Estimated by a model fitted to DFT

surrogate HSE06 predicts that migration of the Cl(O)–V(O) pair in zircon-type ZrSiO4 (#141) (q=+1) has a migration barrier of 4.3 eV.
ML-estimated HSE06 gives Co migration by the interstitial mechanism in ZnO (P63mc) (wurtzite, charge +3) a migration barrier of 1.27 eV.
estimated r²SCAN gives migration of the silicon interstitial in polar orthorhombic HfO2 (#29) (q=-2) a migration barrier of 0.93 eV.
estimated r²SCAN predicts that migration of the carbon interstitial in bixbyite In2O3 (#206) (q=0) has a migration barrier of 2.12 eV.
surrogate HSE06 predicts that migration of the potassium interstitial in tetragonal ZrO2 (#137) (q=+1) has a migration barrier of 1.59 eV.
ML-estimated HSE06 gives migration of the iron interstitial in 3C-SiC (#216) (q=+3) a migration barrier of 3 eV.
ML-HSE06 predicts that migration of the barium interstitial in zinc-blende ZnS (#216) (q=+2) has a migration barrier of 1 eV.
ML-predicted r²SCAN gives migration of the Ba(Mg)–V(Mg) pair in rock-salt MgO (#225) (q=-2) a migration barrier of 2.64 eV.
ML-estimated r²SCAN gives migration of the Bi(C)–V(C) pair in diamond-cubic C (#227) (q=+1) a migration barrier of 10.53 eV.
surrogate r²SCAN predicts that migration of the Fe(Si)–V(Si) pair in diamond-cubic Si (#227) (q=+2) has a migration barrier of 1.51 eV.
surrogate r²SCAN gives migration of the titanium interstitial in bixbyite Y2O3 (#206) (q=0) a migration barrier of 1.49 eV.
ML-estimated r²SCAN gives migration of the germanium interstitial in β-Ga2O3 (#12) (q=0) a migration barrier of 0.58 eV.
ML-r²SCAN gives Cd migration by the vacancy mechanism in CoSi2 (Fm-3m) (fluorite-type, on Si's site, paired with a vacancy of Si) a migration barrier of 1.92 eV.
surrogate HSE06 gives migration of the titanium interstitial in zinc-blende CdTe (#216) (q=+1) a migration barrier of 1.11 eV.
ML-estimated r²SCAN predicts that Ag migration by the interstitial mechanism in Ge (Fd-3m) (diamond-cubic, charge 0) has a migration barrier of 0.32 eV.
surrogate r²SCAN gives migration of the vanadium interstitial in zinc-blende GaAs (#216) (q=+1) a migration barrier of 0.95 eV.